Estimated by a model fitted to DFT

{"compound": "hexagonal La2O3", "space_group": "P-3m1", "system": "interstitial Mn next to interstitial Ni", "method": "ML-estimated hybrid DFT (HSE06)", "binding energy Eb (Mnᵢ¹⁺ + Niᵢ⁰ -> (Mnᵢ–Niᵢ)¹⁺, isolated defects minus complex) [eV]": 0.52}
{"compound": "zircon-type ZrSiO₄", "system": "V_O–Ba_Si pair", "method": "ML-predicted hybrid DFT (HSE06)", "binding energy Eb (Ba_Si²⁻ + V_O⁰ -> (Ba_Si–V_O)²⁻, isolated defects minus complex) [eV]": 1.42}
{"compound": "AlN", "system": "Hᵢ–C_Al pair", "method": "estimated hybrid DFT (HSE06)", "binding energy Eb (C_Al¹⁻ + Hᵢ¹⁻ -> (C_Al–Hᵢ)²⁻, isolated defects minus complex) [eV]": 1.78}
{"compound": "GaAs", "system": "Liᵢ–Cl_As pair", "method": "surrogate hybrid DFT (HSE06)", "binding energy Eb (Fermi level at the valence band maximum, isolated defects minus complex) [eV]": -0.62}
{"compound": "diamond cubic Si", "space_group": "Fd-3m", "system": "Bi on Si's site next to interstitial Na", "method": "ML-estimated hybrid DFT (HSE06)", "binding energy Eb (Bi_Si¹⁺ + Naᵢ¹⁺ -> (Bi_Si–Naᵢ)²⁺, isolated defects minus complex) [eV]": -0.34}
{"compound": "ZnSe", "system": "Fᵢ–Si_Zn pair", "method": "ML-estimated hybrid DFT (HSE06)", "binding energy Eb (Si_Zn⁰ + Fᵢ¹⁻ -> (Si_Zn–Fᵢ)¹⁻, isolated defects minus complex) [eV]": 0.42}
{"compound": "beta-Ga₂O₃", "space_group": "C2/m", "system": "N_O–As_O pair", "method": "ML-estimated hybrid DFT (HSE06)", "binding energy Eb (As_O⁰ + N_O⁰ -> (As_O–N_O)⁰, isolated defects minus complex) [eV]": 1.49}
{"compound": "anatase (TiO₂)", "system": "Liᵢ–P_O pair", "method": "ML-estimated hybrid DFT (HSE06)", "binding energy Eb (P_O⁷⁺ + Liᵢ¹⁺ -> (P_O–Liᵢ)⁸⁺, isolated defects minus complex) [eV]": -0.37}
{"compound": "monoclinic ZrO₂", "space_group": "P2₁/c", "system": "V_Zr–C_Zr pair", "method": "estimated hybrid DFT (HSE06)", "binding energy Eb (neutral pair from neutral constituents, isolated defects minus complex) [eV]": 1.09}
{"compound": "m-HfO₂", "system": "Mg_Hf–Ag_Hf pair", "method": "estimated hybrid DFT (HSE06)", "binding energy Eb (Ag_Hf²⁻ + Mg_Hf²⁻ -> (Ag_Hf–Mg_Hf)⁴⁻, isolated defects minus complex) [eV]": -0.32}
{"compound": "wurtzite GaN", "space_group": "P63mc", "system": "Be on Ga's site next to Y on Ga's site", "method": "surrogate hybrid DFT (HSE06)", "binding energy Eb (Be_Ga¹⁻ + Y_Ga⁰ -> (Be_Ga–Y_Ga)¹⁻, isolated defects minus complex) [eV]": 0.2}
{"compound": "α-quartz SiO₂", "space_group": "P3₂21", "system": "Fᵢ–Y_Si pair", "method": "ML-predicted hybrid DFT (HSE06)", "binding energy Eb (Y_Si¹⁻ + Fᵢ⁰ -> (Y_Si–Fᵢ)¹⁻, isolated defects minus complex) [eV]": 1.34}
{"compound": "MgO", "space_group": "Fm-3m", "system": "Fe on Mg's site next to Li on Mg's site", "method": "ML-estimated hybrid DFT (HSE06)", "binding energy Eb (neutral pair from neutral constituents, isolated defects minus complex) [eV]": 3.61}
{"compound": "InGaZnO₄", "space_group": "P2/m", "system": "V_In–Ti_In pair, an ordered alloy", "method": "ML-hybrid DFT (HSE06)", "binding energy Eb (neutral pair from neutral constituents, isolated defects minus complex) [eV]": 2.21}
{"compound": "sinoite (Si₂N₂O)", "system": "Liᵢ–S_N pair", "method": "ML-estimated hybrid DFT (HSE06)", "binding energy Eb (S_N¹⁻ + Liᵢ¹⁻ -> (S_N–Liᵢ)²⁻, isolated defects minus complex) [eV]": -0.22}
{"compound": "4H-SiC", "system": "Ti_C–P_Si pair", "method": "ML-estimated hybrid DFT (HSE06)", "binding energy Eb (P_Si¹⁺ + Ti_C¹⁺ -> (P_Si–Ti_C)²⁺, isolated defects minus complex) [eV]": 0.36}